Rough figures, taken from calculations and perturbed at random.

For As on Si's site next to a vacancy of O in alpha-quartz SiO2 (P3221), the association energy for (As_Si–V_O)× formed from As_Si× + V_O× (isolated defects minus complex) expected from approximate HSE06 is about 2.3 eV.
Approximate HSE06 predicts the ε(+1/0) − Ev for a C self-interstitial neighboring a C self-interstitial in 4H-SiC (P6₃mc, hexagonal) to be about 0.33 eV.
Next is substitutional Sc on the Al, Ga or In site at the In₀.₅Al₀.₅As/In₀.₅Ga₀.₅As(001) heterointerface (incorporated dose: 1.44x10^14 at/cm2), where approximate HSE06 puts the segregation energy from bulk In₀.₅Ga₀.₅As at about -0.1 eV.
With exchange and correlation described by approximate r2SCAN+rVV10 with HSE06 band edges, the EF − Ev at the interface for hexagonal SrPd₅(0001) on top of trigonal SrZn₂P₂(0001) (remark: this method failed a lab check: a barrier's change between two metals on one substrate) is 0.74 eV.
Approximate r2SCAN predicts the metastable ε(-1/-2) − Ev for Ge substituting for Y neighboring an O self-interstitial in cubic Y₂O₃ (remark: Ge_Y–O_i(-1) is lower with its parts further apart) to be 3.16 eV.
The interface segregation energy E_seg with respect to bulk Si that approximate r2SCAN assigns to C replacing Ge or Si at the interface between Si₀.₇₅Ge₀.₂₅ and the Si(110) substrate (incorporated dose: 1.19x10^14 at/cm2) (remark: the alloy is an ordered stand-in) is about -0.09 eV.
